Surrogate-model predictions for possibly hypothetical materials

* ZnCd2Se3 in No. 44, N atom occupying a Se lattice site: ML-DFT-HSE06 (remark: further charges may be stable) ε(0/-1) − Ev 0.10 eV
* Ag3Zn4 in No. 139: ML-DFT-r2SCAN estimated band-gap energy 0.00 eV
* ThK2O3 in No. 12: ML-DFT-r2SCAN heat of formation -2.81 eV per atom
* WTaNp2Na3O12 in No. 74: ML-DFT-r2SCAN elastic shear modulus 72 GPa
* Li2AgGe2BiF15 in No. 18: ML-DFT-r2SCAN hole eff. mass 15.1 m₀
* PtSnGa2 in No. 123, (112) surface plane: ML-DFT-PBEsol γ_surf 0.56 J m-2
* bilayer Pd2SbTe2: ML-r2SCAN+rVV10 (remark: this method failed a lab check) work of separation 0.591 J m-2
* MgTe0.125S0.875–In0.1875Al0.8125As0.5Sb0.5 heterointerface, strained to AlAs (001): ML-HSE06+SOC (remark: this method failed a lab check) ΔEv (first layer relative to the second layer) -2.03 eV
* Ga4RhCo3 in No. 47: ML-DFT-r2SCAN B0 183 GPa
* YPd2Ga in P63/mmc, (11-20) surface: an ML model of the study of adsorption in HSE06 (starting from r2SCAN's structures) energy of adsorption of H2O from the Heyd–Scuseria–Ernzerhof (HSE06) functional -0.87 eV
* SrTiO3(100) deposited on rhombohedral MoS2(0001): ML-r2SCAN+rVV10 with HSE06 band edges ΔEv (film relative to the substrate) -1.02 eV
* K3Cs2LiAsP17 in P1: ML-DFT-r2SCAN isotropic average of the lattice thermal conductivity tensor at room temperature without isotopic disorder (phonon Boltzmann equation, r2SCAN meta-GGA) 0.273 W/mK